Estimates from a network trained on simulations (not first-principles results).

1. N3Ga3Si [P-3]: ML-r²SCAN real part of the dielectric function at 633 nm 3
2. Ca2NiAs2 [C2/m]: ML-r²SCAN real part of the dielectric function at 633 nm 5
3. Ni4InGe [F-43m]: ML-r²SCAN real part of the dielectric function at 633 nm -7
4. Ba2Pr4Rh9Se3 [Pm]: ML-r²SCAN real part of the dielectric function at 633 nm 1
5. Y4Rh3Cr [Pmmm]: ML-r²SCAN real part of the dielectric function at 633 nm -4
6. ScHfReIr [F-43m]: ML-r²SCAN real part of the dielectric function at 633 nm 4
7. ScRh6Sb4 [P-6m2]: ML-r²SCAN real part of the dielectric function at 633 nm 7
8. LaPt2Zn3 [C2/m]: ML-r²SCAN real part of the dielectric function at 633 nm -10
9. SrLa3Al4O12 [R-3m]: ML-r²SCAN real part of the dielectric function at 633 nm 3
10. CaScPd4 [Ibam]: ML-r²SCAN real part of the dielectric function at 633 nm 0
11. GdMgGa [P-62m]: ML-r²SCAN real part of the dielectric function at 633 nm -2
12. WMnN2 [R3m]: ML-r²SCAN real part of the dielectric function at 633 nm 13